Estimates for ideal, clean interfaces

MgPd (110)/fcc Co (111) interface by estimated r2SCAN+rVV10 → work of interfacial separation 3.12 J m⁻²
LiTl (100)/CdZnTe2 (100) [zincblende (110)] interface by estimated r2SCAN+rVV10 (remark: this method failed a lab check: work of separation) → work of interfacial separation 0.86 J m⁻²
V6C5 (0001)/ScAlO3 (110) interface by estimated r2SCAN+rVV10 (remark: this method failed a lab check: work of separation) → work of interfacial separation 2.03 J m⁻²
La2O2Te (101)/GdVO4 (100) interface by estimated r2SCAN+rVV10 → work of interfacial separation 0.8 J m⁻²